Surrogate-model predictions

When fcc Ni(110) on top of γ′-Cu$_{3}$Al(100) is calculated with surrogate r²SCAN+rVV10, the interface separation energy is 3.67 J/m2.

When grossite CaAl$_{4}$O$_{7}$(100) on top of tetragonal MgF$_{2}$(101) is calculated with surrogate r²SCAN+rVV10, the interface separation energy is 0.98 J/m2.

We ran surrogate r²SCAN+rVV10 on I4/mmm HfH2(101) on P6222 NbSi2(10-10) and found that its interface separation energy is 2.58 J/m2.

When perovskite KMgH$_{3}$(110) on top of orthorhombic HfGeTe$_{4}$(010) is calculated with surrogate r²SCAN+rVV10, the interface separation energy is 0.48 J/m2.

When L21 Co$_{2}$MnAl(111) on top of hexagonal NiSb(0001) is calculated with surrogate r²SCAN+rVV10, the interface separation energy is 4.83 J/m2.

When P63/mcm Zr5Si3(10-10) on Im-3m Na(100) is calculated with surrogate r²SCAN+rVV10, the interface separation energy is 1.22 J/m2.

When orthorhombic Cu$_{3}$Ge(001) on top of hexagonal PtSb(10-10) is calculated with surrogate r²SCAN+rVV10, the interface separation energy is 1.37 J/m2.

When orthorhombic BaCeO$_{3}$(001) on top of zinc-blende AlSb(110) is calculated with surrogate r²SCAN+rVV10, the interface separation energy is 1.61 J/m2.

When tetragonal Nb$_{5}$Ge$_{3}$(101) on top of tetragonal MgSiAs$_{2}$(100) is calculated with surrogate r²SCAN+rVV10 (remark: this method failed a lab check: work of separation), the interface separation energy is 2.54 J/m2.

When tetragonal CaMoO$_{4}$(001) on top of pyrochlore La$_{2}$Sn$_{2}$O$_{7}$(100) is calculated with surrogate r²SCAN+rVV10, the interface separation energy is 0.84 J/m2.

We ran surrogate r²SCAN+rVV10 on I4/mmm ZrAl3(101) on P63/mcm Zr5Al3C(10-11) and found that its interface separation energy is 3.18 J/m2.

When cubic TiRu(100) on top of cubic SrTiO$_{3}$(100) is calculated with surrogate r²SCAN+rVV10 (remark: this method failed a lab check: work of separation), the interface separation energy is 2.82 J/m2.

When hexagonal TaS$_{2}$(0001) on top of cubic Ge(100) is calculated with surrogate r²SCAN+rVV10 (remark: this method failed a lab check: work of separation), the interface separation energy is 1.11 J/m2.

We ran surrogate r²SCAN+rVV10 on pyrite-type PdSb$_{2}$(100) on top of cubic Si(110) (remark: this method failed a lab check: work of separation) and found that its interface separation energy is 1.85 J/m2.

When I41/amd ThCl4(001) on I4/mmm Sr2TiO4(001) is calculated with surrogate r²SCAN+rVV10, the interface separation energy is 0.85 J/m2.

We ran surrogate r²SCAN+rVV10 on Tl(0001) on a S-terminated Ti$_{2}$SC(0001) (211 MAX type) substrate (remark: this method has passed no lab check, and failed one on pairs that react) and found that its work of interfacial separation per unit area is 1.13 J/m2.